## Sc4Co3Sn2Mo9Rh12 (F-43m)
ML-r2SCAN results
reflectance at a wavelength of 633 nm: 60.9 %

## Ca3Mn2Mg9 (Immm)
ML-r2SCAN results
reflectance at a wavelength of 633 nm: 72.2 %

## In5PdCr2 (Pbam)
ML-r2SCAN results
reflectance at a wavelength of 633 nm: 62.5 %

## ZrCuZn (P63/mmc)
ML-r2SCAN results
reflectance at a wavelength of 633 nm: 65.8 %

## La3SiN (Pm-3m)
ML-r2SCAN+rVV10 results
reflectance at a wavelength of 633 nm: 47.3 %

## Sr3RhTi2O9 (P-3m1)
ML-r2SCAN results
reflectance at a wavelength of 633 nm: 19.9 %

## Zr2AgSn (P4/mmm)
ML-r2SCAN results
reflectance at a wavelength of 633 nm: 47.3 %

## La2Ni5Zn (I4/mmm)
ML-r2SCAN results
reflectance at a wavelength of 633 nm: 59.6 %

## Sc2NiGe2 (P4/mbm)
ML-r2SCAN results
reflectance at a wavelength of 633 nm: 48.4 %

## Zr3Si6Ag2Pd4 (Pmma)
ML-r2SCAN results
reflectance at a wavelength of 633 nm: 53.0 %

## YMgB (Cmcm)
ML-r2SCAN results
reflectance at a wavelength of 633 nm: 61.0 %

## Ca2Ag3HfSn4 (P-42m)
ML-r2SCAN results
reflectance at a wavelength of 633 nm: 51.7 %